The numbers that follow are not calculations or measurements: all are machine-learned estimates of what the specified method would give. Some random noise has been added.

[ML-predicted HSE06] The trap binding energy (last interstitial only, all species neutral, positive if trapped) for the Mn_i defect added to a vacancy decorated with four Be on adjacent substitutional sites in germanium is about 2.4 eV.
Checked the ML-predicted r2SCAN+rVV10 work of separation (relaxed, with the impurity staying on whichever surface gives the lower energy) for a film of CuAu(101) on B-ended NbB2(0001) (aluminium diboride structure) with a sheet density of 1.0e15 Zr atoms per cm² at the interface (remark: this method has passed no lab check, and failed one on pairs that react) and got 4.25 J/m².
In the case of In on the Si sublattice placed at the La-on-Si(111) interface (remark: an idealized interface), the solute segregation energy (energy with the dopant at its preferred interface site less that with it in the semiconductor) from ML-predicted r2SCAN is -1.04 eV.
Turning to a defect pair in germanium with the Pd_Ge substitutional defect next to Be on the Ge sublattice, the ML-predicted HSE06 association energy (energy released on pairing, with all species neutral) amounts to 0.58 eV.
For reference, the ML-predicted r2SCAN+rVV10 impurity-modified work of separation for a layer of Bi(0001) on a substrate of W-ended W2B(001) (CuAl2 structure) with 1.14 ML of N sandwiched between them (remark: this method has passed no lab check, and failed one on pairs that react) is 1.14 J/m².
For S at a site normally held by N and a single Be atom replacing B in adjacent positions in the cubic BN lattice (remark: all defects neutral), we find the ML-predicted HSE06 pair binding energy to be about 5.7 eV.
Method: ML-predicted HSE06; property: neutral-interstitial binding energy; structure: an interstitial S atom bound to a complex of one vacancy and four Sn on adjoining lattice sites in Si (Fd-3m); value: 3.18 eV.
The value we adopt for the ML-predicted HSE06 binding energy (neutral pair relative to its separate neutral parts, positive if bound) of a single Pd interstitial and an empty N lattice site in adjacent positions in the orthorhombic Si2N2O lattice is 5.8 eV.
In the case of Zn occupying one Si site at the Si(001) face beneath a layer of amorphous CaO (remark: an idealized interface; a learned potential made the glass), the energy of segregation (dopant at the optimal interface site minus dopant in the semiconductor) from ML-predicted r2SCAN is 0.1 eV.
The ML-predicted r2SCAN number for the relaxed film-substrate work of separation of the Ag(111)/baddeleyite-type HfO2(111) stack with 4.1 atoms/nm² of P between the layers (remark: not checked against measurements) is 0.32 J/m2.
